# Learned estimates of DFT results for real and hypothetical materials

Compound & Space group & Case & Method & Remark & Result \\
\hline
Tm/ZnO(0001̄) & - & - & ML-r2SCAN with HSE06 band edges & this method failed a lab check; 4f levels left out & electron barrier -0.09 eV \\
bcc palladium & - & dilute Hf solute & ML-r²SCAN & - & heat of solution from its element -3.81 eV \\
B₄Cu₃O₁₁Pb₂ & No. 13 & - & ML-r²SCAN & - & hole mass 9.9 m_e \\
Dy3CuSnSe7 & P-1 & - & ML-r²SCAN & - & electron effective mass 0.53 electron masses \\
Ca₂O₄Zr & No. 55 & - & ML-r²SCAN & - & shear modulus 74 GPa \\
bilayer MnSeO3(H2O) & - & - & ML-r2SCAN+rVV10 & this method failed a lab check & work of separation 0.360 J/m² \\
AlCr₂N₅ & No. 194 & - & ML-r²SCAN & - & predicted band gap 0.00 eV \\
AuCu₂KO₂ & No. 58 & - & ML-HSE06 & - & electronic permittivity 4.39 \\
Ba₄HfO₁₂Ti₃ & No. 107 & vacancy-mediated Ba self-diffusion, ion charge: 2, path: the easiest & ML-HSE06 on a learned potential's paths & - & migration barrier 4.40 eV \\
Zr4Zn3 & P6/mmm & - & ML-r²SCAN & - & plasma frequency 3.96 eV \\
Co₂GaLi₃O₆ & No. 12 & V_O[0], O-rich limit & ML-r²SCAN & - & formation energy 4.48 eV \\
HfMnPd & C2/m & - & ML-r²SCAN & - & bulk modulus 131 GPa \\
CPdTi₃ & No. 140 & - & ML-r²SCAN & - & mean linear thermal expansion at 300 K 6.9 ppm/K \\
BrCl₃Cs₄ & No. 65 & V_Cl[0], Cl-rich limit & ML-r2SCAN+rVV10 & - & formation energy 4.86 eV \\
F₈Sn₂Zr & No. 7 & - & ML-HSE06 & - & electronic permittivity 2.84 \\
Ba₈TaZr₃ & No. 160 & - & ML-r²SCAN & - & bulk modulus 14.5 GPa \\
KCl(110) (Fm3̄m) deposited on CuRhO₂(101̄4) (R3̄m), coincidence cell 2 & - & - & ML-r2SCAN+rVV10 & this method failed a lab check & work of separation 0.76 J/m² \\
Tb on AlN(10-10) & - & - & ML-r2SCAN with HSE06 band edges & this method failed a lab check; 4f levels left out & electron barrier 2.28 eV \\
CaAl2P2 & P21/m & (001) surface & ML-r2SCAN+rVV10 & - & surface energy 0.91 J/m² \\
Mg3Mn2Si4O14 & C2/c & - & ML-r2SCAN+U & - & electron effective mass 10.7 electron masses \\
NaTiFe6CuSe12 & P-1 & - & ML-r²SCAN & - & hole mass 1.89 m_e \\
amorphous Mg₂Nb₂O₇ deposited on InGaSb₂ & - & - & ML-r2SCAN with hybrid band edges & a learned potential made the glass; this method failed a lab check & electron barrier 2.03 eV \\
LiMn3F7 & Cmcm & - & ML-r2SCAN+U & - & formation energy -2.97 eV per atom \\
Ru(0001) on SiO2(110) (rutile structure) & - & - & ML-r2SCAN+rVV10 with HSE06 band edges & - & electron barrier 3.80 eV \\
C₁₀H₁₂CdN₁₀O₁₂ & No. 12 & - & ML-HSEsol & - & formation energy -0.51 eV per atom \\
B₂Be₂O₇Th(1 1 0) & No. 31 & from the bulk band edges & ML-HSE06 & - & ionization energy 7.94 eV \\
MgCN₂(011̄2) (R3̄m)/KInTe₂(110) (I4/mcm) heterointerface & - & - & ML-r2SCAN+rVV10 with HSE06 band edges & - & valence offset (film less substrate) -1.99 eV \\
Ag₂CdSe₃SiTe & No. 8 & In_Cd & ML-DD-RSH-CAM & further charges may be stable & transition level above valence band (+1/0) 1.35 eV \\
GaSnTi₆(1 1 0) & No. 200 & - & ML-r²SCAN & - & work function 3.69 eV \\
Mo(110) on Sc-ended ScB2(0001) (aluminium diboride structure) & - & - & ML-r2SCAN+rVV10 & this method failed a lab check & work of separation 3.88 J/m² \\
In₀.₉₃₇₅Ga₀.₀₆₂₅As₀.₉₃₇₅Sb₀.₀₆₂₅/Zn₀.₁₂₅Mg₀.₈₇₅S₀.₀₆₂₅Se₀.₉₃₇₅ heterojunction grown on GaAs(001) & - & - & ML-HSE06 with spin–orbit coupling & this method failed a lab check & hole barrier from the first layer into the second 2.00 eV \\
AlHoMnO₁₉Ti₁₁ & No. 148 & - & ML-r2SCAN+U & without LO-TO splitting & highest zone-center phonon 697 cm⁻¹ \\